Machine-learning estimates, not calculations

Within ML-predicted HSE06, a nearest-neighbor pair of an Y_Hf substitution and potassium on the hafnium site in monoclinic HfO2 (remark: shallow levels aren't counted) is found to have a 0/-2 level below the conduction band minimum of 4.49 eV.
Within surrogate HSE06, a nearest-neighbor pair of a H atom at an interstitial site and a Sb_Si substitution in 4H-SiC is found to have an energy lowering upon pairing, Sb_Si(+1) + H_i(+1) → Sb_Si–H_i(+2) of -0.39 eV.
Silicon in place of one oxygen atom paired with a hydrogen atom at an interstitial site in baddeleyite (ZrO2) was studied in ML-predicted HSE06, where its defect-pair binding energy for Si_O(-2) + H_i(+1) → Si_O–H_i(-1) equals 1.5 eV.
Within ML-HSE06, one Cu atom in an interstitial position and the Fe-on-Ga substitution side by side in α-GaN is found to have a binding energy (positive if they attract) (Fermi level at the valence band's top) of 0.41 eV.